Surrogate-model predictions

formula; method; remark; work of separation [J/m²]
Fm-3m Th(110) on Fm-3m TaC(100); ML-r2SCAN+rVV10; -; 2.28
P-6m2 WC (11-20) on Cm ScAl₃N₄ (010) [wurtzite (11-20)]; ML-r2SCAN+rVV10; this method failed a lab check: work of separation; 2.76
P-31c Ti₆O (0001) on P6₃/mmc Cr₂AlC (0001); ML-r2SCAN+rVV10; -; 5.83
Cmcm CaTi₂O₄ (001) on I4/mmm Ca₂ZnN₂ (001); ML-r2SCAN+rVV10; this method failed a lab check: work of separation; 1.28
Fm-3m TaN (100) on C2/c SrGeO₃ (10-1); ML-r2SCAN+rVV10; this method failed a lab check: work of separation; 1.07
P4₂/mmc PtS (101) on I4₁/a HfGeO₄ (001); ML-r2SCAN+rVV10; -; 0.5
P6₃/mcm Hf₅Ge₃ (0001) on P-3m1 SrZn₂P₂ (0001); ML-r2SCAN+rVV10; this method failed a lab check: work of separation; 2.19
Fd-3m LaMg₂ (110) on Pm-3m VTc (110); ML-r2SCAN+rVV10; -; 3.02